{"compound": "Ba3Hf2TiGa3Pt2", "space_group": "Pc", "method": "ML-r2SCAN meta-GGA", "interband ε2 at 0.75 eV": 28.8}
{"compound": "La₆Zn₅Ru₄Rh₇", "space_group": "Immm", "method": "ML-r2SCAN meta-GGA", "interband ε2 at 0.75 eV": 52}
{"compound": "SmPd₂Si₂", "space_group": "I4/mmm", "method": "ML-r2SCAN meta-GGA", "interband ε2 at 0.75 eV": 33.5}
{"compound": "VCu6Al", "space_group": "P4/mmm", "method": "ML-r2SCAN meta-GGA", "interband ε2 at 0.75 eV": 52}
{"compound": "Ca₅Au₂Ge₂", "space_group": "Cmce", "method": "ML-r2SCAN meta-GGA", "interband ε2 at 0.75 eV": 30.5}
{"compound": "Sr₂Pt₄Zn₃As", "space_group": "P-4m2", "method": "ML-r2SCAN meta-GGA", "interband ε2 at 0.75 eV": 42.7}
{"compound": "Hf₃Pd₁₂Al", "space_group": "P4/mmm", "method": "ML-r2SCAN meta-GGA", "interband ε2 at 0.75 eV": 12.2}
{"compound": "Y3Zr4PtAu12", "space_group": "P4/nmm", "method": "ML-r2SCAN meta-GGA", "interband ε2 at 0.75 eV": 40.5}
{"compound": "MgMn₃PdAu₃", "space_group": "C222", "method": "ML-r2SCAN meta-GGA", "interband ε2 at 0.75 eV": 45.3}
{"compound": "Zr₅Pt₅Sr₂", "space_group": "C2/m", "method": "ML-r2SCAN meta-GGA", "interband ε2 at 0.75 eV": 46.4}
{"compound": "TmVRh₄Ga₂", "space_group": "P4/mmm", "method": "ML-r2SCAN meta-GGA", "interband ε2 at 0.75 eV": 33.6}
{"compound": "Ni4C2AsSe", "space_group": "P3m1", "method": "ML-r2SCAN meta-GGA", "interband ε2 at 0.75 eV": 40.1}
{"compound": "ZrRhBSn", "space_group": "F-43m", "method": "ML-r2SCAN meta-GGA", "interband ε2 at 0.75 eV": 29.2}
{"compound": "Mg₂Pt₂B", "space_group": "Immm", "method": "ML-r2SCAN meta-GGA", "interband ε2 at 0.75 eV": 19.4}
{"compound": "Sr₄RuSe₂", "space_group": "Cmcm", "method": "ML-r2SCAN+rVV10", "interband ε2 at 0.75 eV": 6.6}
{"compound": "GaSb₉Pd₆Pt₁₀", "space_group": "P4/mmm", "method": "ML-r2SCAN meta-GGA", "interband ε2 at 0.75 eV": 45.7}